A fitted model's guesses for known or invented materials.

| crystal | theory | remark | work of separation per unit area [J m⁻²] |
|---|---|---|---|
| P63/mcm Ti5Si3(10-10)/I41/a CaWO4(001) stack | ML-r²SCAN+rVV10 | this method failed a lab check | 2.41 |
| R32 Ni3S2(10-11)/Pm-3m CsPbBr3(100) stack | ML-r²SCAN+rVV10 | this method failed a lab check | 0.54 |
| Pm-3m RbCaF3(100)/P42/mnm ZnF2(101) stack, coincidence cell 4 | ML-r²SCAN+rVV10 | this method failed a lab check | 0.82 |
| Pm-3m TbHg(100)/I-42d CuGaSe2(110) stack | ML-r²SCAN+rVV10 | this method failed a lab check | 2.45 |
| Cmcm TiSi2(010)/I-43d Sc4C3(110) stack, coincidence cell 2 | ML-r²SCAN+rVV10 | this method failed a lab check | 3.01 |
| P21/c Ag2SiS3(10-1)/Fm-3m Co2FeAl(111) stack | ML-r²SCAN+rVV10 | this method failed a lab check | 2.39 |
| Fm-3m Ag(110) on Pnma TcP3(100) | ML-r²SCAN+rVV10 | this method failed a lab check | 1.70 |
| P-4m2 Ga2AsP(100) [zincblende (110)]/Pnma Sr2Si(001) stack | ML-r²SCAN+rVV10 | this method failed a lab check | 1.30 |
| I41/amd MoB(001) on F-43m ZnSe(100), fit 2 | ML-r²SCAN+rVV10 | this method failed a lab check | 1.47 |
| F-43m GaAs(100)/Fm-3m ZrC(100) stack | ML-r²SCAN+rVV10 | this method failed a lab check | 1.60 |
| P42/nmc Nb4O5(100)/Fd-3m LaRh2(110) stack, coincidence cell 3 | ML-r²SCAN+rVV10 | this method failed a lab check | 3.75 |
| Pnma HfSi(110)/C2/c Bi2Ti4O11(100) stack | ML-r²SCAN+rVV10 | this method failed a lab check | 1.61 |
| R-3 YI3(0001)/Fd-3m C(110) stack | ML-r²SCAN+rVV10 | this method failed a lab check | 0.26 |
| P4132 Ta3Al2C(110)/F-43m GaP(100) stack, coincidence cell 2 | ML-r²SCAN+rVV10 | this method failed a lab check | 2.87 |
| P63/mmc PtSn(10-10) on P4mm BaTiO3(100) | ML-r²SCAN+rVV10 | this method failed a lab check | 0.85 |
| Fm-3m CaF2(111)/Cmcm TlI(001) stack | ML-r²SCAN+rVV10 | this method failed a lab check | 0.28 |
| P21/m ZrSe3(001)/P63/mmc WSe2(0001) stack | ML-r²SCAN+rVV10 | this method failed a lab check | 0.31 |
| P21/m TiS3(001)/P-3m1 CaI2(0001) stack, coincidence cell 2 | ML-r²SCAN+rVV10 | this method failed a lab check | 0.21 |
| P-1 Ca2V2O7(001)/R-3c Ga2O3(10-11) stack | ML-r²SCAN+rVV10 | this method failed a lab check | 1.30 |
| I4/m Ta4N5(001)/P6/mmm YSi2(10-10) stack | ML-r²SCAN+rVV10 | this method failed a lab check | 1.70 |
| Pna21 CdP2(100)/R-3c GaF3(0001) stack | ML-r²SCAN+rVV10 | this method failed a lab check | 0.97 |
| Fm-3m Rb2PtCl6(111)/R-3m Bi2Te2Se(0001) stack | ML-r²SCAN+rVV10 | this method failed a lab check | 0.22 |
| Pm-3m TbZn(111)/Fm-3m NiSi2(111) stack | ML-r²SCAN+rVV10 | this method failed a lab check | 2.95 |
| P-62m Pd2Si(10-10) on I4/mmm Rb2CaH4(001) | ML-r²SCAN+rVV10 | this method failed a lab check | 0.94 |